crystal  space group  method  cohesive energy with spin-orbit coupling [eV/atom]
tetragonal Cr4MoRh3  P4/mmm, #123  ML-r2SCAN  4.5
monoclinic Y2Ni6GePt6  P2/m, #10  ML-r2SCAN  5.3
rhombohedral Cr6CuSn  R-3, #148  ML-r2SCAN  3.4
rhombohedral YPd3Pt2  R-3m, #166  ML-r2SCAN  5.1
orthorhombic Ta3TiIr8  Cmcm, #63  ML-r2SCAN  7.3
Ag14ZnAl  Amm2  ML-r2SCAN  2.9
cubic YIrBi  F-43m, #216  ML-r2SCAN  4.8
cubic Ba4PbTi3O12  Im-3m, #229  ML-r2SCAN  5.9
trigonal MgPdCu  P3m1, #156  ML-r2SCAN  3.6
monoclinic Sr4NTe  C2/c, #15  ML-r²SCAN+rVV10  3.4
Cr4AlSn  P4/mcc  ML-r2SCAN  3.5
monoclinic Pt5RhSe6  C2/m, #12  ML-r2SCAN  4.1
orthorhombic Zr2Se3Te  Pmn2_1, #31  ML-r²SCAN+rVV10  5.1
Ag2BeI3Br  Cm  ML-r²SCAN+rVV10  2.7
triclinic C11H15N5S  P-1, #2  ML-r²SCAN+rVV10  4.6
orthorhombic CrFe18Ni7Pd6  Pmma, #51  ML-r2SCAN  4.5
orthorhombic W3IrSi3  Cmcm, #63  ML-r2SCAN  6.4
tetragonal Nb5TaSb2  P-4m2, #115  ML-r2SCAN  5.8
trigonal TlLiTeBr6  P312, #149  ML-r²SCAN+rVV10  2.3
hexagonal LiLaSi2H4O4  P6_3/m, #176  ML-r2SCAN  4.8
monoclinic AgIn3Te5  C2/m, #12  ML-r²SCAN+rVV10  2.8
triclinic Ta15Ti10Nb12Al2Cu6  P-1, #2  ML-r2SCAN  6.0
monoclinic Ta4K2PN2  C2/m, #12  ML-r²SCAN+rVV10  5.9
cubic Ba4Au3  I-43d, #220  ML-r²SCAN+rVV10  3.5
rhombohedral Mg2TiB4F  R-3m, #166  ML-r2SCAN  5.3
tetragonal Ca2MgSn8  P4/mmm, #123  ML-r2SCAN  2.9
Cs2Li2NpS4  C2/m  ML-r²SCAN+rVV10  4.1
tetragonal Sc4Ga3Rh  P4/mmm, #123  ML-r2SCAN  4.5
tetragonal Sr2ZrAg4In3  P-4m2, #115  ML-r2SCAN  3.0
Na2HgHfF8  I-4  ML-r2SCAN  4.4
hexagonal ZnGaSnSbAs  P6_3/mmc, #194  ML-r²SCAN+rVV10  2.8
rhombohedral K2Al(CrO3)6  R3m, #160  ML-r2SCAN  5.0